Task: estimate the ML-r2SCAN+U result for ZnFe<sub>2</sub>(AsO<sub>3</sub>)<sub>2</sub>(OH)<sub>2</sub> (C2/m).
Answer: static dielectric constant 9.1